# Predictions of a model fitted to DFT (not calculations)

Task: estimate the ML-r²SCAN+rVV10 result for the Sn-terminated CaSnO₃(010)–Pd(111) interface (remark: this method failed a lab check).
Answer: work of separation 1.86 J/m²

Task: estimate the ML-r²SCAN result for amorphous W68Al23B9 oxide (remark: a learned potential made the glass).
Answer: static dielectric constant 7.9

Q: What does ML-HSE give for Li on Mg's site in MgMoO4 in P2/c (remark: further charges may be stable)?
A: The transition level above valence band (+1/0) is 0.67 eV.

Q: What does ML-r²SCAN give for HfO₂ covered by Pd₃Hf, with 2 O/nm² at the interface (remark: a learned potential made the glass)?
A: The unrelaxed work of separation is 3.18 J/m².

Task: estimate the ML-BEEF-vdW, on RPBE's structures result for the NaZr₂Te₄(11-1) surface in #10.
Answer: adsorption energy of O by BEEF-vdW -0.52 eV

Q: What does ML-r²SCAN with HSE06 band edges give for a lithium dopant on a calcium site in calcium silicon nitride in #61 (at the defect's most favorable μ limit) (remark: further charges may be stable)?
A: The formation energy with Fermi level in mid gap is -0.14 eV.

Q: What does ML-r²SCAN give for ZrO₂ covered by VZn (remark: a learned potential made the glass; this method failed a lab check)?
A: The effective work function is 3.92 eV.

Task: estimate the ML-HSE06 + spin-orbit coupling result for the ZnₓCd₁₋ₓSe (x = 0.5)–In₀.₄₃₇₅Al₀.₀₆₂₅Ga₀.₅As heterointerface, coherently strained to (110)-oriented GaAs (remark: this method failed a lab check).
Answer: electron barrier from the first layer into the second 0.07 eV